Surrogate-model predictions for known or invented materials (not simulated directly).

Crystal  Symmetry  Functional  Birefringence at 589 nm
RbSc(SO3)2  #186  ML-r2SCAN shifted to the HSE06 gap  0.074
AgBiPtSe3  #19  ML-r2SCAN shifted to the HSE06 gap  0.92
HfH2Te  #160  ML-r2SCAN shifted to the HSE06 gap  0.69
Te13H15NO4Fe  #2  ML-r2SCAN+rVV10 shifted to the HSE06 gap  0.93
RbFe3O5  #58  ML-r2SCAN+U shifted to the HSE06 gap  0.071
AgHgAlF6  #163  ML-r2SCAN shifted to the HSE06 gap  0.042
KCuBr2  #166  ML-r2SCAN+rVV10 shifted to the HSE06 gap  0.114
CsPd2Cl5  #62  ML-r2SCAN+rVV10 shifted to the HSE06 gap  0.201
NaZnTiO3(OH)  #19  ML-r2SCAN shifted to the HSE06 gap  0.049
Ca2NiNb2O8  C2/c  ML-r2SCAN+U shifted to the HSE06 gap  0.064
SrCuMg14O16  #123  ML-r2SCAN shifted to the HSE06 gap  0.090
Sb2Te3  #166  ML-r2SCAN+rVV10 shifted to the HSE06 gap  1.02
Th7ZrN8H8  F-43m  ML-r2SCAN shifted to the HSE06 gap  0.0152
Hf4Cu4SnPb3O20  #2  ML-r2SCAN+rVV10 shifted to the HSE06 gap  0.166
RaPbF4  #129  ML-r2SCAN+rVV10 shifted to the HSE06 gap  0.0204
ordered Rb1.5K0.5CdCl4  #164  ML-r2SCAN+U+rVV10 shifted to the HSE06 gap  0.049